Task: estimate the ML-r2SCAN result for In4Co5Zn (space group P4/mmm).
Answer: optical reflectivity R at 650 nm 51.6 %

Task: estimate the ML-PBEsol result for Zr7P6 (space group R-3).
Answer: ρ 5.77 g/cc

Q: What does ML-r²SCAN+rVV10 shifted to the HSE06 gap give for C14H16S2O8Zn (space group #2)?
A: The predicted E_onset − Eg is 0.064 eV.

Task: estimate the ML-r²SCAN+rVV10 shifted to the HSE06 gap result for Mn6H6BrCuNO4 (space group #14).
Answer: n at 589 nm 2.24

Q: What does ML-r2SCAN give for RhRu2F6 (space group #14)?
A: The 12 component of the elastic stiffness tensor in Voigt notation is 41 GPa.

Task: estimate the ML-r2SCAN result for CuPdTa4 (space group #124).
Answer: DOS(EF) (with SOC) 0.83 per eV per atom

Q: What does ML-r2SCAN give for Zn2PtMgGe (space group #44)?
A: The real relative permittivity (n² − k²) at 633 nm is -7.7.

Q: What does ML-r2SCAN give for Ga8Mg2Rh (space group #12)?
A: The absorption cross section per unit volume of a small sphere in water from 700 to 1350 nm is 2.78 μm²/μm³.

Q: What does ML-r2SCAN give for VYbSe4 (space group #13) (remark: probably metallic, and in good metals electrons carry most of the heat)?
A: The glass limit of κ_lat is 0.400 W/m·K.

Q: What does ML-r2SCAN give for In6Cd3Mg2 (space group #2)?
A: The visible light transmittance of a 10 nm film is 14.2 %.

Q: What does ML-r²SCAN+U give for GaYSeO6 (space group #5) (at a temperature of 300 K)?
A: The wavenumber below which vibrational modes carry 90% of the heat current is 176 cm^-1.

Q: What does ML-r²SCAN+U and HSE06 give for GdIn3B4O12 (space group #155)?
A: The highest longitudinal piezoelectric constant e is 0.75 C/m2.

Task: estimate the ML-r2SCAN result for Ta4C2SiS (space group #187).
Answer: interband ε2 at 5 eV 9.9

Q: What does ML-r2SCAN give for Fr3CsMg4F12 (space group Pnma)?
A: The polaron binding energy for electrons is 163 meV.

Task: estimate the ML-r²SCAN+U and HSE06 result for SnMnMgInO6 (space group #7).
Answer: effective d33 along the optimum direction 6.6 pC/N

Task: estimate the ML-r2SCAN result for Mn5Sc4La (space group #123).
Answer: imaginary relative permittivity (2nk) at 633 nm 12.6

Task: estimate the ML-r2SCAN result for NiMnGa4 (space group #123).
Answer: reflectivity at the bottom of the spectral dip 52.9 %

Q: What does ML-r²SCAN shifted to the HSE06 gap give for Ga4MnZnSe8 (space group #81)?
A: The Abbe value is 10.1.

Task: estimate the ML-r²SCAN+rVV10 result for Cu4In2GeP3 (space group #115).
Answer: reflectivity at the bottom of the spectral dip 46.7 %

Task: estimate the ML-r2SCAN result for Hf5GaSe8 (space group #12).
Answer: interband ε2 at 1 eV 16.8

Task: estimate the ML-r2SCAN result for LaVCu3RhF7 (space group P4/mmm).
Answer: cohesive energy of the solid 4.69 eV atom⁻¹

Task: estimate the ML-r²SCAN+U result for Rb3Pu3Mn2O12 (space group Pm-3m).
Answer: largest on-site spin moment (sphere-integrated) 3.82 Bohr magnetons

Task: estimate the ML-r2SCAN result for PaGeO4Cl (space group #146).
Answer: cohesive energy of the solid 5.94 eV atom⁻¹

Task: estimate the ML-r2SCAN result for Sn2Cu3Ca (space group #12).
Answer: imaginary relative permittivity (2nk) at 633 nm 14.7